Task: estimate the ML-r2SCAN+rVV10 result for BiBS2ClF11 [P-1].
Answer: hole mass 19 mₑ